Estimated by a model fitted to DFT

ML-predicted r2SCAN+rVV10 gives Ru7B3(0001) (P63mc) on PbF2(111) (Fm-3m) (remark: this method failed a lab check: work of separation) a work per unit area to separate the interface into two free surfaces of 1.2 J m⁻².
ML-predicted r2SCAN+rVV10 predicts that SrF2(111) (Fm-3m) on Sc2Te3(001) (Fddd) has a work per unit area to separate the interface into two free surfaces of 0.6 J m⁻².
ML-predicted r2SCAN+rVV10 gives Pm-3n Nb3Sn(100) on P4/nmm BaHI(001) (remark: this method failed a lab check: work of separation) a work per unit area to separate the interface into two free surfaces of 0.5 J m⁻².
ML-predicted r2SCAN+rVV10 predicts that FeS2(100) (Pa-3) on BaMoO4(001) (I41/a) has a work per unit area to separate the interface into two free surfaces of 1.2 J m⁻².
ML-predicted r2SCAN+rVV10 gives P63/mmc Cr2AlC(0001) on P63/mmc Ti3AlC2(0001) a work per unit area to separate the interface into two free surfaces of 5.2 J m⁻².
ML-predicted r2SCAN+rVV10 gives Ti3InN(100) (Pm-3m) on NbAu2(11-20) (P6/mmm) a work per unit area to separate the interface into two free surfaces of 3.7 J m⁻².
ML-predicted r2SCAN+rVV10 gives AlSb(111)B (F-43m) on CuPN2(100) (I-42d) a work per unit area to separate the interface into two free surfaces of 2 J m⁻².
ML-predicted r2SCAN+rVV10 gives ScPt3(110) (Pm-3m) on PrOCl(001) (P4/nmm) (remark: this method failed a lab check: work of separation) a work per unit area to separate the interface into two free surfaces of 0.9 J m⁻².
ML-predicted r2SCAN+rVV10 gives CuAu3(110) (Pm-3m) on YPd3(111) (Pm-3m) a work per unit area to separate the interface into two free surfaces of 2.7 J m⁻².
ML-predicted r2SCAN+rVV10 gives P4/mbm V3B2(201) on P6/mmm MgB2(10-10) a work per unit area to separate the interface into two free surfaces of 5.1 J m⁻².
ML-predicted r2SCAN+rVV10 predicts that P63/mmc Mg(0001) on Pna21 CdP2(100) (remark: this method failed a lab check: work of separation) has a work per unit area to separate the interface into two free surfaces of 0.9 J m⁻².
ML-predicted r2SCAN+rVV10 gives P6/mmm LaCu2(10-11) on P63/mmc Zr(0001) a work per unit area to separate the interface into two free surfaces of 2.7 J m⁻².
ML-predicted r2SCAN+rVV10 predicts that V3B4(001) (Immm) on Ba3SnO(110) (Pm-3m) has a work per unit area to separate the interface into two free surfaces of 1.3 J m⁻².
ML-predicted r2SCAN+rVV10 predicts that Ti5Si4(101) (P41212) on CaIr2P2(10-10) (P3221) (remark: this method failed a lab check: work of separation) has a work per unit area to separate the interface into two free surfaces of 2.6 J m⁻².
ML-predicted r2SCAN+rVV10 gives LiCoO2(0001) (R-3m) on BaMg2Bi2(0001) (P-3m1) a work per unit area to separate the interface into two free surfaces of 1.3 J m⁻².
ML-predicted r2SCAN+rVV10 predicts that Fe(110) (Im-3m) on Si(110) (Fd-3m) (remark: this method failed a lab check: work of separation) has a work per unit area to separate the interface into two free surfaces of 3.7 J m⁻².
ML-predicted r2SCAN+rVV10 gives Si3N4(10−10) (β-silicon nitride structure) with a Ce(111) overlayer (remark: this method failed its lab check) a reversible work per unit area to separate the interface into two free surfaces of 2.5 J m⁻².
ML-predicted r2SCAN+rVV10 predicts that N-terminated TaN(11−21) (ε-TaN structure) with a Pt(111) overlayer (remark: this method has passed no lab check, and failed one on pairs that react) has a reversible work per unit area to separate the interface into two free surfaces of 3.3 J m⁻².
ML-predicted r2SCAN+rVV10 predicts that Fm-3m HoAs(100) on Pm-3m HfIr3(100) has a work per unit area to separate the interface into two free surfaces of 3.8 J m⁻².
ML-predicted r2SCAN+rVV10 gives P63mc ZnO(0001)B on R-3m KPrO2(0001) a work per unit area to separate the interface into two free surfaces of 1.1 J m⁻².
ML-predicted r2SCAN+rVV10 predicts that ThCl4(100) (I41/amd) on NaCl(110) (Fm-3m) has a work per unit area to separate the interface into two free surfaces of 0.1 J m⁻².
ML-predicted r2SCAN+rVV10 gives TaN(100) (Fm-3m) on Mo3B2(100) (P4/mbm) a work per unit area to separate the interface into two free surfaces of 5 J m⁻².
ML-predicted r2SCAN+rVV10 predicts that I4/mmm WSi2(101) on I4/mmm VNi3(101) has a work per unit area to separate the interface into two free surfaces of 4.7 J m⁻².
ML-predicted r2SCAN+rVV10 predicts that HfTe3(001) (P21/m) on HfZrO4(001) (P21) [ferroelectric hafnia (100)] (remark: this method failed a lab check: work of separation) has a work per unit area to separate the interface into two free surfaces of 0.3 J m⁻².